These calculated values have been blurred a little, so none is exact.

Evaluating the lowest energy found relative to the nearest pair (charge -2, 4.93 Å apart) for P on Se's site next to P on Se's site in 2H-WSe2 (P63/mmc) (remark: P_Se–P_Se(-2) has its parts in two layers) with approximate DFT (r2SCAN) gives 0.07 eV.
Next is Sb in place of P at the interface of In0.5Al0.5P on In0.5Ga0.5P(001) (0.78×10¹⁴ per cm²), where approximate DFT (r2SCAN) puts the segregation energy (from the interior of In0.5Al0.5P) at about -0.14 eV.
If you need the hole barrier from the first layer into the second for the interface of InP0.6875Sb0.3125 with CdSe grown on GaSb(110), approximate HSE06 with spin–orbit coupling gives 0.9 eV.
Estimated activation energy of diffusion for Zn migration by the vacancy mechanism in Al (Fm-3m, fcc, on Al's site, paired with a vacancy of Al) (approximate DFT (r2SCAN)): 0.8 eV.
The approximate DFT (r2SCAN) prediction for the migration barrier (within the (1 0 0) plane) of N_i diffusion in monoclinic zirconium dioxide (P21/c, charge state +3) is about 1.98 eV.
The approximate hybrid DFT (HSE06) number for the binding energy (positive if they attract) (between neutral defects) of B on Ge's site next to Sb on Ge's site in diamond-cubic Ge (Fd-3m) is 1.18 eV.
For a system consisting of monolayer HfSe2/NiTe2, the approximate r2SCAN+rVV10 unrelaxed work of separation is about 0.69 J/m².
Note that the approximate DFT (r2SCAN) binding energy (positive if they attract) (N_O(+3) + Sc_Hf(-1) → N_O–Sc_Hf(+2)) for a defect pair of a N-for-O substitution and a Sc-for-Hf substitution in m-hafnia (remark: the host may rearrange around N_O(+3)) is about 1.45 eV.
At the approximate PBE0 level, the transition level above valence band (-2/-3) for a defect pair of a Si-for-Hf substitution and a Ti-for-Hf substitution in m-hafnia (remark: some electrons of Si_Hf–Ti_Hf(-3) may be the host's own) is about 5.45 eV.
Checked the approximate r2SCAN+rVV10 with HSE06 band edges conduction offset (film less substrate) for P63/m PrBr3(10-10) on top of P-4m2 InGaAs2(100) [zincblende (110)] (remark: 4f levels left out) and got about 1.55 eV.
